According to ML-r²SCAN, melt-quenched amorphous (HfO2)0.674(Nb2O5)0.143(GeO2)0.183 (remark: a learned potential made the glass) has a zero-frequency dielectric constant of 17.3.
At the ML-r²SCAN level, melt-quenched amorphous (MgO)0.91(ZrO2)0.09 (remark: a learned potential made the glass) shows a zero-frequency dielectric constant of 11.6.
According to ML-r²SCAN, amorphous La85Si8Zn7 oxide (remark: a learned potential made the glass) has a zero-frequency dielectric constant of 24.7.
According to ML-r²SCAN, amorphous Al62Na20Ni18 oxide (remark: a learned potential made the glass) has a zero-frequency dielectric constant of 8.4.
At the ML-r²SCAN level, amorphous Ba46Y41Nb13 oxide (remark: a learned potential made the glass) shows a zero-frequency dielectric constant of 16.9.
According to ML-r²SCAN, melt-quenched amorphous Fe21Si7B46N26 (at.%, 1.729 g/cc) (remark: a learned potential made the glass) has a zero-frequency dielectric constant of 9.8.
According to ML-r²SCAN, melt-quenched amorphous Ga35Ge27As38 (at.%) (remark: a learned potential made the glass) has a zero-frequency dielectric constant of 19.1.
According to ML-r²SCAN, melt-quenched amorphous (Ta2O5)0.333(TiO2)0.56(SrO)0.107 (remark: a learned potential made the glass) has a zero-frequency dielectric constant of 22.4.
At the ML-r²SCAN level, melt-quenched amorphous (B2O3)0.8(Na2O)0.2 (remark: a learned potential made the glass) shows a zero-frequency dielectric constant of 4.83.
According to ML-r²SCAN, melt-quenched amorphous (Ta2O5)0.333(HfO2)0.373(BaO)0.293 (remark: a learned potential made the glass) has a zero-frequency dielectric constant of 16.5.
According to ML-r²SCAN, melt-quenched amorphous (Al2O3)0.709(BaO)0.291 (remark: a learned potential made the glass) has a zero-frequency dielectric constant of 9.3.
At the ML-r²SCAN level, amorphous Zr40Al30Hf25Ti5 oxide (remark: a learned potential made the glass) shows a zero-frequency dielectric constant of 18.2.
According to ML-r²SCAN, melt-quenched amorphous Bi16Ge14Te70 (at.%) (remark: a learned potential made the glass) has a zero-frequency dielectric constant of 34.3.
At the ML-r²SCAN level, melt-quenched amorphous (Al2O3)0.54(Nb2O5)0.46 (remark: a learned potential made the glass) shows a zero-frequency dielectric constant of 14.2.
According to ML-r²SCAN, amorphous Y48Co44Zr8 oxide (remark: a learned potential made the glass) has a zero-frequency dielectric constant of 18.1.
According to ML-r²SCAN, amorphous Si76Ca24 oxynitride with 16% N (remark: a learned potential made the glass) has a zero-frequency dielectric constant of 6.96.